Al2Zn6GaAs3N12 in I-4, Mg at the Ga position (Mg_Ga) | ML-r²SCAN with HSE06 band edges (remark: further charges may be stable) | transition level above valence band (0/-1): 0.47 eV
Sr10Fe3Ni2N10 in P1, Sr antisite on the Fe site (Sr_Fe) | ML-DD-RSH-CAM (remark: further charges may be stable) | transition level above valence band (+1/0): 0.94 eV
Rh(111)/Ta2O5(111) interface | ML-r²SCAN+rVV10 with HSE06 band edges | electron barrier: 1.47 eV
Hf2Mg8In6Bi3 in Pmma | ML-PBEsol | resistivity at 300 K: 32.6 μΩ cm
Pnma La2TiO5(100) covered by R-3m MgAl2Se4(0001), lattice match 2 | ML-r²SCAN+rVV10 (remark: this method failed a lab check) | work of separation: 0.33 J/m²
Hf4FeRh3 in P-6m2, (11-22) surface | ML-r2SCAN | work function: 3.91 eV
Rh in P63/mmc, isolated Al impurity | ML-r2SCAN | heat of solution from its element: -2.00 eV
KMgF3 in Pnma | ML-r2SCAN | hole mass: 9.4 m_e